Al5Zn4 in Ia-3 was studied in ML-r²SCAN, where its heat of formation equals 0.05 eV/atom.
Within ML-r2SCAN+rVV10, LaScBi2Pd2S10 in C2 is found to have a heat of formation of -0.94 eV/atom.
Hf3ZrNb5Cr15C24 in C2/m was studied in ML-r²SCAN, where its heat of formation equals -0.26 eV/atom.
Ba4Cu3O6(O2) in R3m was studied in ML-r2SCAN+U, where its heat of formation equals -1.93 eV/atom.
Within ML-r2SCAN+rVV10, MnGaCuSbTe5 in Pmma is found to have a heat of formation of -0.24 eV/atom.
Within ML-r2SCAN+U, Cs4U3Si4O17 in C2/m is found to have a heat of formation of -3.12 eV/atom.
Within ML-r²SCAN, VCoNi12As5P4 in P1 is found to have a heat of formation of -0.39 eV/atom.
Ca3Al2C in F-43m was studied in ML-r²SCAN, where its heat of formation equals -0.10 eV/atom.
Within ML-r2SCAN+rVV10, AlNOF4 in Pbcm is found to have a heat of formation of -2.45 eV/atom.
RbCa2Y3In2Te8 in C2/m was studied in ML-r²SCAN, where its heat of formation equals -1.48 eV/atom.
Within ML-r2SCAN+U+rVV10, CsMnICl2 in P21/m is found to have a heat of formation of -1.67 eV/atom.
Within ML-r²SCAN, In2Sc4Sb3O2 in I4/mmm is found to have a heat of formation of -1.62 eV/atom.